Q: What does ML-r²SCAN give for amorphous Ti$_{0.52}$Y$_{0.31}$Sn$_{0.17}$O$_{x}$ (remark: a learned potential made the glass)?
A: The static dielectric constant ε$_{0}$ is 22.3.

Q: What does ML-HSE give for the (101) surface of C4H8CuO6 (space group P-1) (from the bulk band edges)?
A: The VBM depth below vacuum is 7.24 eV.

Q: What does ML-r²SCAN give for Lu$_{11}$Y$_{5}$O$_{24}$ (space group C2)?
A: The optical dielectric constant is 3.81.

Q: What does ML-HSE06 + spin-orbit coupling give for Si/In0.25Al0.75As0.25P0.75 on Si0.03125Ge0.96875(001) (remark: this method failed a lab check)?
A: The valence band offset E$_{v}$(first layer) − E$_{v}$(second layer) is 0.53 eV.

Task: estimate the ML-r²SCAN with HSE06's shift result for amorphous Ge$_{0.58}$Si$_{0.22}$B$_{0.2}$O$_{x}$ (remark: a learned potential made the glass; this method failed a lab check).
Answer: estimated Tauc band gap 5.53 eV

Task: estimate the ML-r²SCAN result for the (10$\bar{1}$7) surface plane of V$_{2}$Pt$_{2}$N (space group R$\bar{3}$m).
Answer: surface energy per unit area 1.90 J/m2

Q: What does ML-r²SCAN+rVV10 give for amorphous Hf$_{0.46}$Al$_{0.29}$Mg$_{0.25}$O$_{x}$ (remark: a learned potential made the glass)?
A: The mass density is 6.68 g/cm3.

Q: What does ML-HSE give for LaHfAs$_{2}$ (space group P2$_{1}$/m)?
A: The estimated bandgap is 0.00 eV.

Q: What does ML-r²SCAN with HSE06 band edges give for YAu/InAlAs$_{2}$(110) (remark: this method failed a lab check)?
A: The n-SBH is 0.30 eV.

Task: estimate the ML-r²SCAN result for amorphous Ti$_{0.66}$Al$_{0.3}$Ge$_{0.04}$O$_{x}$ (remark: a learned potential made the glass).
Answer: static dielectric constant ε$_{0}$ 20.9

Task: estimate the ML-r²SCAN+rVV10 result for the (211) surface plane of Sc$_{4}$Sn$_{3}$ (space group I$\bar{4}$3d).
Answer: surface energy per unit area 1.42 J/m2

Q: What does ML-r²SCAN+rVV10 give for RbRaAs (space group F-43m)?
A: The direction-averaged coefficient of linear thermal expansion (CLTE) at 300 K is 17.6 ppm/K.